Machine-learning estimates, not calculations

- Cmce Ga(001) on I4/mcm CuAl2(101): ML-estimated r2SCAN+rVV10 work of separation (WoS) 1.66 J/m²
- Pm-3m CuAu3(100) on P21/c Co2Al9(001): ML-estimated r2SCAN+rVV10 work of separation (WoS) 3.32 J/m²
- Pt(111) coating on Al-ended 211 MAX-type Ti2AlN(0001): ML-estimated r2SCAN+rVV10 (remark: this method has passed no lab check, and failed one on pairs that react) interfacial cleavage energy 5.14 J/m²
- Sr(111) on Mo2B(101) (CuAl2 structure): ML-estimated r2SCAN+rVV10 (remark: this method has passed no lab check, and failed one on pairs that react) interfacial cleavage energy 2.26 J/m²